Machine-learning estimates, not calculations

{"compound": "Bi2O3 (−101) (bismite type) covered by Os (0001)", "method": "surrogate r²SCAN+rVV10", "remark": "this method failed a lab check: a work of adhesion's change between two substrates", "ideal work of separation (W_sep) [J/m^2]": 1.55}
{"compound": "hexagonal Tc (0001)/brownmillerite Ca2Al2O5 (010) junction", "method": "surrogate r²SCAN+rVV10", "remark": "this method failed a lab check: work of separation", "separation work [J/m^2]": 1.73}
{"compound": "hexagonal V2AlC (0001)/tetragonal TeO2 (101) junction", "method": "surrogate r²SCAN+rVV10", "remark": "this method failed a lab check: work of separation", "separation work [J/m^2]": 4.81}
{"compound": "Fm-3m LaSe(100) on Pm-3m MgAu(100)", "method": "surrogate r²SCAN+rVV10", "separation work [J/m^2]": 1.54}
{"compound": "monoclinic AsS2 (100)/cubic Mg2Sn (111) junction", "method": "surrogate r²SCAN+rVV10", "separation work [J/m^2]": 0.96}
{"compound": "trirutile ZnSb2O6 (100)/tetragonal Rb2HgO2 (001) junction", "method": "surrogate r²SCAN+rVV10", "separation work [J/m^2]": 0.44}
{"compound": "cubic SrTl (110)/rhombohedral CrBr3 (0001) junction", "method": "surrogate r²SCAN+rVV10", "remark": "this method failed a lab check: work of separation", "separation work [J/m^2]": 0.48}
{"compound": "matlockite-type CaHBr (001)/trigonal Si3N4 (10-10) junction", "method": "surrogate r²SCAN+rVV10", "separation work [J/m^2]": 0.41}
{"compound": "Fm-3m PtSn2(110) on Fd-3m NdPt2(110)", "method": "surrogate r²SCAN+rVV10", "separation work [J/m^2]": 2.24}
{"compound": "1T-PtTe2 (0001)/D03 LaMg3 (111) junction", "method": "surrogate r²SCAN+rVV10", "separation work [J/m^2]": 1.53}
{"compound": "LiCl (110) (rock salt type) covered by La (111)", "method": "surrogate r²SCAN+rVV10", "remark": "this method failed a lab check: a work of adhesion's change between two substrates", "ideal work of separation (W_sep) [J/m^2]": 0.63}
{"compound": "VSi2 (0001) (C40 type) covered by Ce (111)", "method": "surrogate r²SCAN+rVV10", "remark": "this method has passed no lab check, and failed one on pairs that react", "ideal work of separation (W_sep) [J/m^2]": 3}